Surrogate-model predictions

wurtzite ZnO (P63mc), As on Zn's site next to S on O's site
functional: estimated HSE
binding energy (positive if bound) for neutral pair from neutral constituents: 0.29 eV